# Surrogate-model predictions (not simulated directly)

When MgSi$_3$S$_2$ [No. 166] (at T = 300 K) is calculated with ML-DFT (r2SCAN), the isotopically pure lattice thermal conductivity is 17.3 W/(m K). When Tl3VO7 [Pnma] (at 300 K) is calculated with ML-DFT (r2SCAN), the isotopically pure lattice thermal conductivity is 1.45 W/(m K). We ran ML-r2SCAN+D4 on ordered Si$_{0.375}$Ge$_{2.625}$C$_2$Se$_2$ [No. 137] and found that its mean lattice thermal conductivity with one isotope of each element at 300 K by the Boltzmann equation in r2SCAN is 36 W/(m K). We ran ML-DFT (r2SCAN) on MgSi$_3$O [No. 164] (temperature: 300) and found that its mean lattice thermal conductivity with one isotope of each element at 300 K by the Boltzmann equation in r2SCAN is 17.0 W/(m K). When Ba4CdHgAs4 [Cmc21] (temperature: 300) is calculated with ML-r2SCAN+rVV10, the mean lattice thermal conductivity with one isotope of each element at 300 K by the Boltzmann equation in r2SCAN is 0.93 W/(m K). We ran ML-r2SCAN+rVV10 on Ge4Se3S [P-1] and found that its mean lattice thermal conductivity with one isotope of each element at 300 K by the Boltzmann equation in r2SCAN is 4.1 W/(m K). We ran ML-r2SCAN+rVV10 on CsBaPS$_4$ [No. 62] (at T = 300 K) and found that its isotopically pure lattice thermal conductivity is 0.57 W/(m K). We ran ML-r2SCAN+rVV10 on K$_2$Mg$_3$Te$_4$ [No. 115] (at T = 300 K) and found that its isotopically pure lattice thermal conductivity is 1.52 W/(m K). When Pb$_5$Nb$_3$O$_{12}$F [No. 176] (at T = 300 K) is calculated with ML-DFT (r2SCAN), the isotopically pure lattice thermal conductivity is 0.69 W/(m K). When ZrMn$_4$Nb$_4$Fe$_2$O$_{17}$ [No. 15] (at T = 300 K) is calculated with ML-r2SCAN+U, the isotopically pure lattice thermal conductivity is 3.6 W/(m K). When NaZnPO4 [P21/c] (at 300 K) is calculated with ML-DFT (r2SCAN), the isotopically pure lattice thermal conductivity is 1.49 W/(m K). When Sr$_2$MnMoO$_6$ [No. 11] (at T = 300 K) is calculated with ML-r2SCAN+U, the isotopically pure lattice thermal conductivity is 2.52 W/(m K). When Cd2GaPN4 [P21/m] is calculated with ML-DFT (r2SCAN), the mean lattice thermal conductivity with one isotope of each element at 300 K by the Boltzmann equation in r2SCAN is 14.8 W/(m K). When Sr$_2$Ni$_3$O$_8$ [No. 12] (at T = 300 K) is calculated with ML-r2SCAN+U, the isotopically pure lattice thermal conductivity is 14.0 W/(m K). We ran ML-r2SCAN+U on Ba$_2$Be(BO$_3$)$_2$ [No. 2] (at T = 300 K) and found that its isotopically pure lattice thermal conductivity is 2.05 W/(m K). When HgBe25O26 [P3] (temperature: 300) is calculated with ML-DFT (r2SCAN), the mean lattice thermal conductivity with one isotope of each element at 300 K by the Boltzmann equation in r2SCAN is 27.8 W/(m K). When K$_2$TiTeO$_6$ [No. 146] (at T = 300 K) is calculated with ML-DFT (r2SCAN), the isotopically pure lattice thermal conductivity is 4.1 W/(m K). When K$_3$Si$_2$As$_4$ [No. 15] is calculated with ML-r2SCAN+rVV10, the mean lattice thermal conductivity with one isotope of each element at 300 K by the Boltzmann equation in r2SCAN is 0.91 W/(m K). We ran ML-r2SCAN+rVV10 on Tl$_2$Cr$_2$AsS$_6$ [No. 43] (temperature: 300) and found that its mean lattice thermal conductivity with one isotope of each element at 300 K by the Boltzmann equation in r2SCAN is 0.63 W/(m K). We ran ML-DFT (r2SCAN) on FeCo$_4$B$_{42}$N$_6$ [No. 9] (at T = 300 K) and found that its isotopically pure lattice thermal conductivity is 22.3 W/(m K). We ran ML-r2SCAN+rVV10 on BaSe2 [P3121] (at 300 K) and found that its isotopically pure lattice thermal conductivity is 1.21 W/(m K). We ran ML-DFT (r2SCAN) on tantalum pentoxide [No. 15] (at T = 300 K) and found that its isotopically pure lattice thermal conductivity is 8.9 W/(m K). We ran ML-DFT (r2SCAN) on magnesium orthosilicate [No. 91] (at T = 300 K) and found that its isotopically pure lattice thermal conductivity is 22.0 W/(m K). We ran ML-DFT (r2SCAN) on KBa3Ti3NbO12 [P-42m] (at 300 K) and found that its isotopically pure lattice thermal conductivity is 3.7 W/(m K).